Neither calculated nor measured, every value below is a machine-learned model's estimate of what the named method would find. Some random noise has been added.

Modelling copper(001)/Al-terminated vanadium aluminum carbide (0001) with hydrogen at 0.19 monolayer coverage between film and substrate (remark: this method has passed no lab check, and failed one on pairs that react) with ML-estimated r²SCAN+rVV10, one finds that the relaxed work of separation (cost per unit area of detaching the film, with the impurity on the more favourable face) is about 3.18 J m-2.
In the case of tungsten(110) on scandium oxide (110) with chromium at 8.8 atoms per nm² where the two meet (remark: this method failed a lab check: a work of adhesion's change between two substrates), the separation energy per unit area (after relaxation, impurity kept on the side that minimizes the energy) from ML-estimated r²SCAN+rVV10 is 2.5 J m-2.
Next is the iridium(111)/osmium dioxide (110) interface after the addition of 1.0e15 atoms/cm² of sulfur (remark: not checked against measurements), where ML-estimated DFT (r2SCAN) puts the interfacial work of separation (both surfaces relaxed, impurity retained by the one that binds it more strongly) at 0.9 J m-2.
Entry for a film of nickel(111) on strontium molybdate (001) with a sheet density of 8.6e14 boron atoms per cm² at the interface (remark: this method failed a lab check: a work of adhesion's change between two substrates): ML-estimated r²SCAN+rVV10 impurity-modified work of separation = 1.3 J m-2.
Estimated relaxed separation work for antimony(0001)/sodium chloride (001) with 8.9 chlorine atoms per square nanometre between film and substrate (remark: not checked against measurements) (ML-estimated DFT (r2SCAN)): 0.02 J m-2.
When the lead(001)/TaN-terminated ε-TaN-type tantalum nitride (11-21) boundary decorated with aluminum at an areal density of 9.5 nm^-2 (remark: not checked against measurements) is treated with ML-estimated DFT (r2SCAN), the work of separation (relaxed separated slabs minus the joined interface, per unit area, with the impurity on its preferred side) is 1.2 J m-2.
For the molybdenum(110)/tetragonal zirconia-type hafnium oxide (001) interface with hydrogen at a dose of 1.1e15 cm^-2 (remark: this method failed a lab check: a work of adhesion's change between two substrates), we find the ML-estimated r²SCAN+rVV10 relaxed work of separation (impurity left on the energetically preferred surface) to be 1.1 J m-2.
